# Values estimated by a neural network for real and hypothetical materials

With ML-DFT (r2SCAN), we obtain for amorphous germanium calcium oxynitride (Ge0.74Ca0.26O0.781N0.639) (remark: a learned potential made the glass) a static dielectric constant of 11. With ML-DFT (r2SCAN), we obtain for amorphous Si0.58Y0.3B0.07Al0.05O1.79 (remark: a learned potential made the glass) a static dielectric constant of 8. With ML-DFT (r2SCAN), we obtain for amorphous Ge0.53Si0.29Se0.18 (remark: a learned potential made the glass) a static dielectric constant of 18. Calculations on amorphous Hf0.56Mg0.4La0.04O1.58 with ML-DFT (r2SCAN) (remark: a learned potential made the glass) yield a static dielectric constant of 17. With ML-DFT (r2SCAN), we obtain for amorphous Ag68Zn32 oxide (remark: a learned potential made the glass) a static dielectric constant of 16. With ML-DFT (r2SCAN), we obtain for Ti0.94Zn0.06 glass (2.267 g/cc) (remark: a learned potential made the glass) a static dielectric constant of 16. Calculations on amorphous In52Sb48 oxide with ML-DFT (r2SCAN) (remark: a learned potential made the glass) yield a static dielectric constant of 15. With ML-DFT (r2SCAN), we obtain for amorphous Zr0.4Al0.25B0.21In0.14O1.7 (remark: a learned potential made the glass) a static dielectric constant of 14. With ML-DFT (r2SCAN), we obtain for amorphous Hf62Si38 oxynitride with 33% N (remark: a learned potential made the glass) a static dielectric constant of 15. Calculations on amorphous Hf93Na7 oxide with ML-DFT (r2SCAN) (remark: a learned potential made the glass) yield a static dielectric constant of 18. With ML-DFT (r2SCAN), we obtain for amorphous Sb41Ge16Se11Te32 (remark: a learned potential made the glass) a static dielectric constant of 39. With ML-DFT (r2SCAN), we obtain for amorphous hafnium zirconium oxynitride (Hf0.6Zr0.4O0.8N0.8) (remark: a learned potential made the glass) a static dielectric constant of 27. Calculations on Co0.76W0.24 glass (2.223 g/cc) with ML-DFT (r2SCAN) (remark: a learned potential made the glass) yield a static dielectric constant of 16. Calculations on glassy Te0.6Ta0.31Ti0.09O2.155 with ML-DFT (r2SCAN) (remark: a learned potential made the glass) yield a static dielectric constant of 22. With ML-DFT (r2SCAN), we obtain for amorphous Si0.5Ti0.39Sr0.11O1.89 (remark: a learned potential made the glass) a static dielectric constant of 10. Calculations on amorphous hafnium lanthanum aluminum oxynitride (Hf0.51La0.37Al0.12O1.255N0.334) with ML-DFT (r2SCAN) (remark: a learned potential made the glass) yield a static dielectric constant of 22. Calculations on amorphous In0.4P0.34S0.26 with ML-DFT (r2SCAN) (remark: a learned potential made the glass) yield a static dielectric constant of 18. With ML-DFT (r2SCAN), we obtain for amorphous Te0.37Se0.32Ge0.31 (remark: a learned potential made the glass) a static dielectric constant of 16. Calculations on a-(In2O3)0.529(MgO)0.264(Ga2O3)0.124(SnO2)0.083 with ML-DFT (r2SCAN) (remark: a learned potential made the glass) yield a static dielectric constant of 15. Calculations on amorphous Al0.72Si0.15Zr0.13O1.64 with ML-DFT (r2SCAN) (remark: a learned potential made the glass) yield a static dielectric constant of 9. Calculations on amorphous W43Hf40Y17 oxynitride with 35% N with ML-DFT (r2SCAN) (remark: a learned potential made the glass) yield a static dielectric constant of 20. With ML-DFT (r2SCAN), we obtain for amorphous Co63Ge31Al3W3 oxide (remark: a learned potential made the glass) a static dielectric constant of 11. Calculations on amorphous Te0.38S0.29Ge0.23Se0.1 with ML-DFT (r2SCAN) (remark: a learned potential made the glass) yield a static dielectric constant of 13. Calculations on amorphous K0.49Al0.33Te0.14Ga0.04O1.08 with ML-DFT (r2SCAN) (remark: a learned potential made the glass) yield a static dielectric constant of 8. Calculations on amorphous Ta0.53Te0.25La0.22O2.16 with ML-DFT (r2SCAN) (remark: a learned potential made the glass) yield a static dielectric constant of 19. Calculations on amorphous B0.4P0.24La0.19Nb0.17O1.91 with ML-DFT (r2SCAN) (remark: a learned potential made the glass) yield a static dielectric constant of 10. With ML-DFT (r2SCAN), we obtain for amorphous Mg52Zr37Lu11 oxide (remark: a learned potential made the glass) a static dielectric constant of 17. With ML-DFT (r2SCAN), we obtain for amorphous B0.69Te0.17N0.14 (2.611 g/cc) (remark: a learned potential made the glass) a static dielectric constant of 16. Calculations on amorphous Ta83Mg17 oxide with ML-DFT (r2SCAN) (remark: a learned potential made the glass) yield a static dielectric constant of 18. With ML-DFT (r2SCAN), we obtain for amorphous W63Zn22Se15 oxide (remark: a learned potential made the glass) a static dielectric constant of 10. With ML-DFT (r2SCAN), we obtain for amorphous Si55Sc45 oxide (remark: a learned potential made the glass) a static dielectric constant of 9. Calculations on amorphous Ca0.4Al0.22Ga0.2Nb0.18O1.48 with ML-DFT (r2SCAN) (remark: a learned potential made the glass) yield a static dielectric constant of 13.